Estimated by a model fitted to DFT

Within ML-predicted r2SCAN+rVV10, P-62m Pd2Si(11-21) on P63/mmc Sr(10-10) is found to have a work of separation of 2.13 J/m². Within ML-predicted r2SCAN+rVV10, Pm-3m SrTiO3(110) on Pm-3m LaAlO3(110) is found to have a work of separation of 3.56 J/m². TiN(001)/Pd2Si(0001) was studied in ML-predicted r2SCAN+rVV10 (remark: this method has passed no lab check, and failed one on pairs that react), where its work of separation equals 1.98 J/m². the Au(111)/Th(111) interface was studied in ML-predicted r2SCAN+rVV10, where its work of separation equals 3.37 J/m². Fm-3m LaMg3(110) on P21/c SrNb2O6(010) was studied in ML-predicted r2SCAN+rVV10 (remark: this method failed a lab check: work of separation), where its work of separation equals 1.5 J/m². the NaCl(100)/Sb2AsS2(20-1) interface was studied in ML-predicted r2SCAN+rVV10, where its work of separation equals 0.27 J/m². Within ML-predicted r2SCAN+rVV10, Pm-3m HoMg(110) on P42/nmc ZrO2(101) (remark: this method failed a lab check: work of separation) is found to have a work of separation of 1.74 J/m². Within ML-predicted r2SCAN+rVV10, I4/mmm La2BiO2(101) on Im-3m W(111) is found to have a work of separation of 2.45 J/m². Within ML-predicted r2SCAN+rVV10, the CuAl2(110)/Dy(0001) interface is found to have a work of separation of 2.78 J/m². Within ML-predicted r2SCAN+rVV10, P63/mmc Ti2GaN(0001) on Pa-3 PdAs2(100) is found to have a work of separation of 3.83 J/m². the Nb3Sn(110)/HgCdTe2(100) [zincblende (110)] interface was studied in ML-predicted r2SCAN+rVV10 (remark: this method failed a lab check: work of separation), where its work of separation equals 2.52 J/m². Within ML-predicted r2SCAN+rVV10, the MoP2(111)/Cu3Al(100) interface is found to have a work of separation of 2.6 J/m².